Estimated by a model fitted to DFT

According to estimated r2SCAN, substitutional Y on the Hf sublattice diffusing with a Hf vacancy [-5] in HfO2 (Pca21) (polar orthorhombic) has an energy barrier for diffusion (excluding formation) of 2.86 eV. At the ML-HSE06 level, F occupying one N site and Cl occupying one N site side by side in wurtzite GaN (P63mc) (remark: shallow levels aren't counted) shows a transition level for +4/+2 relative to the VBM of 1.56 eV. At the surrogate HSE06 level, substitutional Ta on the Al sublattice beside substitutional Nb on the Al sublattice in alpha-Al2O3 (R-3c) (remark: shallow levels aren't counted) shows a ε(+2/+1) above the valence band maximum of 4.4 eV. According to ML-HSE06, tellurium substituting for oxygen beside aluminum on the gallium site in monoclinic Ga2O3 has a complex binding energy, Al_Ga(0) + Te_O(0) → Al_Ga–Te_O(0) of -0.03 eV. At the ML-HSE06 level, substitutional La on the Si sublattice next to an O_C substitution in 4H-SiC (remark: shallow levels aren't counted) shows a ε(0/-1) referenced to the valence band edge of 2.65 eV. According to ML-predicted HSE06, C on O's site next to interstitial O in α-quartz SiO2 has a binding energy of the complex formed via C_O(+1) + O_i(0) → C_O–O_i(+1) of 5.59 eV. According to ML-estimated HSE06, Sn on In's site next to interstitial Cr in bixbyite In2O3 (remark: shallow levels aren't counted) has a ε(+2/+1) above the valence band maximum of 2.11 eV. According to ML-HSE06 hybrid DFT, interstitial lithium neighboring interstitial vanadium in diamond-cubic Ge (No. 227) (remark: shallow levels aren't counted) has a charge-state transition level (+1/0) referenced to the VBM of 0.61 eV. According to surrogate HSE06, arsenic in place of one silicon atom next to an extra, interstitial chromium atom in diamond cubic Si (Fd-3m) (remark: shallow levels aren't counted) has a +1/0 charge-state transition energy above the VBM of 1.1 eV. According to ML-HSE06, an Au_Ge substitution paired with Sn on the Ge site in SiGe, ordered as zinc blende (the real alloy is random) (remark: shallow levels aren't counted) has a CBM-referenced depth of ε(-1/-2) of 0.1 eV. According to surrogate HSE06, the La-on-B substitution immediately neighbouring a single Si atom replacing B in h-BN (P63/mmc) has a binding energy (positive if they attract) (Fermi level at mid-gap) of 0.62 eV. According to ML-predicted HSE06, a complex of silicon at an aluminum site and an extra, interstitial potassium atom in w-AlN has a defect-pair binding energy for Si_Al(+1) + K_i(-1) → Si_Al–K_i(0) of 1.45 eV. According to estimated HSE06, Ca on Hf's site next to Mg on Zr's site in HfZrO4 (Pc) (an ordered alloy) (remark: shallow levels aren't counted) has a -2/-4 level, VBM-referenced of 1.79 eV. According to ML-estimated HSE06, Na substituting for Zr beside Be at a Zr site in monoclinic ZrO2 (remark: shallow levels aren't counted) has a ε(0/-1) − E_V of 0.86 eV. According to ML-predicted HSE06, S on P's site next to interstitial Mn in zinc-blende InP (remark: shallow levels aren't counted) has a distance of the +3/+2 level below the conduction band of 1.33 eV. At the ML-HSE06 level, substitutional B on the Si site and Ge at a site normally held by Si on neighbouring sites in hafnon, HfSiO4 shows a binding energy (positive if they attract) (B_Si(+1) + Ge_Si(0) → B_Si–Ge_Si(+1)) of 0.24 eV.